Na2Y2HfCr4Pb2O22 [P21/c] was studied in ML-r2SCAN + SOC, where its conduction-electron spin splitting equals 0 meV. intermetallic Ba₂MgSn₅Rh₄ [R3̄] was studied in ML-DFT (r2SCAN), where its E_coh equals 4.2 eV atom⁻¹. Within ML-r2SCAN shifted to the HSE06 gap, CsK4CdCoH10 [P63] is found to have a V-number of 28. Within ML-DFT (r2SCAN), CBBF [R32] is found to have an elastic constant C13 of 13 GPa. Ca2N on α-Ga2O3(11-20) was studied in ML-r2SCAN with HSE06 band edges (remark: this method failed a lab check), where its hole barrier height equals 4.4 eV. Ca8Mg4In4CoSn2Au8 [P3m1] was studied in ML-DFT (r2SCAN), where its cohesive energy per atom with spin-orbit coupling (SOC) equals 3.3 eV atom⁻¹. Within ML-DFT (r2SCAN), Li2MnSnTe2S2 [P-1] is found to have an E(VB) − E(VB−1) in the spin channel of the valence-band maximum of 0.08 eV. Yb2NiSiO6 [P21/c] was studied in ML-r2SCAN+U, where its largest local moment equals 1.6 μ_B. orthorhombic SrRuO₃(100) deposited on rhombohedral TlBiS₂(101̄4) was studied in ML-r2SCAN+rVV10, where its shortest nearest-neighbour distance across the interface equals 2.3 Å. a hexagonal Ti₂AlC(0001) contact on orthorhombic V₂MoO₈(010) was studied in ML-r2SCAN+rVV10 with HSE06 band edges (remark: this method failed a lab check), where its hole barrier height equals 2.1 eV. intermetallic LuMgPb [I4/mmm] was studied in ML-DFT (r2SCAN), where its heat of formation with spin-orbit effects included equals -0.4 eV atom⁻¹. Na₄Sc₃Si₃O₁₂Cl [P1] was studied in ML-DFT (r2SCAN), where its first-moment Debye temperature equals 771 K. Within ML-r2SCAN shifted to the HSE06 gap, KMnPuO6 [P312] is found to have a refractive index n (λ = 589 nm) of 2.3. In₆Zn₂CO [Fm3̄m] was studied in ML-DFT (r2SCAN), where its absorption cross section per unit volume of a small sphere in water from 400 to 700 nm equals 10 μm²/μm³. SbNb₂O₇F [Cmmm] was studied in ML-hybrid DFT (HSE06), where its below-gap reflectance equals 0.14. Within ML-DFT (r2SCAN), Ba₂Pt₄AgGe₃ (barium platinum silver germanide) [P4̄m2] is found to have a reflectance at a wavelength of 633 nm of 52 %. Y6FeCoC8 [Cc] was studied in ML-DFT (r2SCAN), where its first-moment Debye temperature equals 723 K. VGe4Si2 [P42/mnm] was studied in ML-DFT (r2SCAN), where its bulk modulus −V(∂P/∂V) equals 87 GPa. intermetallic Ba₂Rh₂Au [Immm] was studied in ML-DFT (r2SCAN), where its interband part of Im ε(ω) at a photon energy of 2 eV equals 16. Within ML-DFT (r2SCAN), Zr₂MnSi₂ (zirconium manganese silicide) [C2/m] is found to have a lowest principal unscreened plasma frequency of 1.7 eV. Within ML-DFT (r2SCAN), Nd2Pd4Sn3Al [P-4m2] is found to have a lowest principal unscreened plasma frequency of 3.7 eV. Within ML-r2SCAN+rVV10, KLiMnTe₂ (potassium lithium manganese telluride) [P3m1] is found to have an E(VB) − E(VB−1) in the spin channel of the valence-band maximum of 0.02 eV. intermetallic Au₅Pt₃ [P4/mmm] was studied in ML-DFT (r2SCAN), where its lowest principal unscreened plasma frequency equals 6.4 eV. Within ML-DFT (r2SCAN), intermetallic Hf₄NbZn₂Al [R3̄m] is found to have a lateral contraction ratio ν of 0.34.